Estimates for ideal, clean interfaces

ML-estimated r²SCAN+rVV10 predicts that I4/mcm CuAl₂(211) covered by I-4 Ti₃Ge(110) has a work of separation of 2.93 J/m².
ML-estimated r²SCAN+rVV10 gives Im-3m V(100) covered by I4/m Ti₄O₅(001) a work of separation of 4.57 J/m².